# Properties predicted by machine learning for materials that may not exist

When Co6OF11 (P1) (at 300 K) is calculated with ML-r2SCAN+U, the median speed (heat carriers) is 2.77 km/s.
We ran ML-r2SCAN+rVV10 on Mg2O3 (C2/c, #15) (T = 300 K) and found that its four phonon percent of heat carrying phonons scattering is 5.8.
We ran ML-DFT (r2SCAN) on Li17CrC6 (Pmm2, #25) and found that its largest atomic moment is 1.99 μB.
We ran ML-DFT (r2SCAN) on Ba4YSbO8 (Cmmm) and found that its predicted least direct gap is 3.84 eV.
When WPd6Ni (Amm2, #38) is calculated with ML-DFT (r2SCAN), the interband ε2 (1 eV) is 62.
When Hf3SnN2 (P63/mmc, #194) is calculated with ML-DFT (r2SCAN), the sunlight absorbed by an opaque piece is 35.5 %.
We ran ML-DFT (r2SCAN) on CaTi(SO4)3 (R3c, #161) and found that its vibrational free energy (600 K) is -7 meV/atom.
We ran ML-r2SCAN+rVV10 shifted to the HSE06 gap on C18H15N3O4 (P-1, #2) and found that its birefringence at 589 nm is 0.57.